Predictions of a model fitted to DFT (not first-principles results)

| compound | symmetry | system | method | remark | result |
|---|---|---|---|---|---|
| amorphous Zn41Bi23Pb20Sn16 oxide | - | - | ML-r2SCAN+rVV10 | a learned potential made the glass | tensile modulus 55 GPa |
| Cs2RhH2 | I4/mmm | - | ML-r2SCAN+rVV10 | - | bulk modulus K 15.6 GPa |
| Pm-3m LaAlO3(110) on P-4m2 AlInAs2(100) [zincblende (110)] | - | - | ML-r2SCAN+rVV10 with HSE06 band edges | - | Ev(LaAlO3) - Ev(AlInAs2) -3.55 eV |
| Ba3NaGaSi2As4 | I4/mmm, No. 139 | - | ML-r2SCAN+rVV10 | - | predicted energy band gap 0.10 eV |
| In2Ga4B3 | P6_3mc, No. 186 | (10-10) slab | ML-DFT (r2SCAN) | - | vacuum work function 4.08 eV |
| CrTiO4(SO4) | P1, No. 1 | Sb-for-S substitution | ML-r2SCAN with HSE06 band edges | further charges may be stable | (+/0) charge transition level above the VBM 1.40 eV |
| amorphous W7Se64Te29 | - | - | ML-r2SCAN with HSE06's shift | a learned potential made the glass; this method failed a lab check | predicted Tauc gap 0.93 eV |
| Zr0.49Hf0.21Nb0.15Si0.15O2.08 glass | - | - | ML-r2SCAN with HSE06's shift | a learned potential made the glass; this method failed a lab check | predicted Tauc gap 4.58 eV |